Machine-learning estimates, not calculations

| Crystal | Theory | Remark | Work of separation [J/m²] |
|---|---|---|---|
| Nb₅Te₄(110)/cubic ZnS(110) | surrogate r2SCAN+rVV10 | this method failed a lab check: work of separation | 0.42 |
| Nb₃Pt(100)/AlB2-type YSi₂(101̄1) | surrogate r2SCAN+rVV10 | - | 3.57 |